Properties predicted by machine learning for known or invented materials (not first-principles results).

When La2CeTh4O13 in P1 is calculated with ML-r2SCAN meta-GGA, the estimated bandgap energy is 2.23 eV.
When Sr2HfTiN4 in R-3m is calculated with ML-r2SCAN meta-GGA, the estimated bandgap energy is 0.33 eV.